Crystal  Theory  Remark  Modulus of elasticity [GPa]
amorphous S72Sn28 oxide  ML-r²SCAN+rVV10  a learned potential made the glass  50.2